Values estimated by a neural network

BeBrF (P2₁/c) by ML-hybrid DFT (HSE06) => electronic permittivity 2.47
CsSmCdS3 (Cmcm) by ML-r2SCAN+rVV10 => mean electron mass 0.63 m_e
CaYPd5Ge2 (P4/mmm) by ML-DFT (r2SCAN) => plasma frequency 3.98 eV
Li7Nb4Fe7Ge7C3 (P21/m) by ML-DFT (r2SCAN) => estimated band gap 0.00 eV
CaCuZnMnSe₄(103) surface (I4̄) by ML-DFT (r2SCAN) => work function 5.17 eV
CuC₃NH₄I (2L) by ML-r2SCAN+rVV10 (remark: this method failed a lab check) => work of separation 0.224 J/m²
zirconium silicon sulfide/1L α-In₂Se₃ (octahedral indium down) junction by ML-r2SCAN+rVV10 => unrelaxed work of separation 0.33 J/m²
a-Si₃₃.₉Al₂.₂O₄₉.₉N₁₄.₁ by ML-DFT (r2SCAN) (remark: a learned potential made the glass) => static dielectric constant 4.89
Na₃Ti₂Mn₃Nb₂Se₂ (P4/mmm) by ML-DFT (r2SCAN) => shear modulus 28.9 GPa
yttrium orthoaluminate (001) with a zirconium(0001) overlayer by ML-r2SCAN+rVV10 with HSE06 band edges => electron barrier 2.61 eV
HfCoPt₂ (P4/mmm) by ML-DFT (r2SCAN) => bulk modulus 221 GPa
MnNi₅ (Cm) by ML-DFT (r2SCAN) => energy of formation -0.07 eV/atom
TlCO₃ (R3̄), v_O⁰, at the O-rich extreme by ML-r2SCAN+U => defect formation energy 3.15 eV
Ti2VGa (P-6m2), (0001) surface by ML-DFT (r2SCAN) => work function 4.07 eV
Tl₂MnCl₂F₂ (Imm2) by ML-r2SCAN+U (remark: without LO-TO splitting) => top optical phonon 356 cm-1
amorphous Pd77Pb23 oxide by ML-DFT (r2SCAN) (remark: a learned potential made the glass) => static dielectric constant 17.2
AuZn in contact with zinc oxide (0001̄) by ML-r2SCAN with HSE06 band edges (remark: this method failed a lab check) => electron barrier 0.18 eV
a-Si₂₆P₄Zr₁.₃B₁.₆O₆₇.₁ by ML-DFT (r2SCAN) (remark: a learned potential made the glass) => static dielectric constant 4.10
Sr₃AlSb₃ (Cmce), Al and Sr on each other's sites, charge: 0 by ML-r2SCAN+rVV10 => energy to exchange two nearby atoms 3.13 eV
Zn0.6875Cd0.3125Se/GaAs0.8125Sb0.1875 on InAs(001) by ML-HSE06 + SOC (remark: this method failed a lab check) => electron barrier from the first layer into the second -0.26 eV
amorphous hafnium-arsenic-selenium (61 at.% Hf, 17 at.% As and 22 at.% Se) by ML-r2SCAN with HSE06's shift (remark: a learned potential made the glass; this method failed a lab check) => estimated Tauc gap 2.67 eV
a-Si₂₃.₆Ca₁₈.₅O₄₂.₃N₁₅.₆ by ML-r2SCAN+rVV10 (remark: a learned potential made the glass) => density 2.87 g/cm³
Li6Hf3Mn2CoO12 (I-4m2) by ML-r2SCAN+U => estimated band gap 2.67 eV
Rh(111) on NbN(001) (rock salt structure) by ML-r2SCAN+rVV10 (remark: this method failed a lab check) => work of separation 3.51 J/m²
amorphous germanium-antimony-selenium (10 at.% Ge, 13 at.% Sb and 77 at.% Se) by ML-hybrid DFT (HSE06) (remark: a learned potential made the glass) => estimated gap without tail states 1.93 eV
In₃AsSe₃ (Cm) by ML-r2SCAN and r2SCAN+rVV10 => electronic permittivity 8.1
SiAl₂CS₂ (P3m1) by ML-r2SCAN+rVV10 => bulk modulus 51.8 GPa
Pb₅Bi₂₁MnThTe₂₀Se₄S₄(001) surface (Cm) by ML-RPBE => adsorption energy of OH by RPBE 0.50 eV
Pm-3m FeCo(110) on Pnma FeO2H(100) by ML-r2SCAN+rVV10 (remark: this method failed a lab check) => work of separation 1.74 J/m²
AsGa₂S₄ (P4/nnc) by ML-DFT (r2SCAN) => electronic permittivity by r2SCAN 6.75
Li2Be6Al3AgS12 (P21/c), B on Li's site by ML-r2SCAN with HSE06 band edges (remark: further charges may be stable) => transition level above valence band (+1/0) 2.15 eV
Ta₂VIr₂PtRh₂Sb (I4̄m2) by ML-DFT (r2SCAN) => estimated band gap 0.00 eV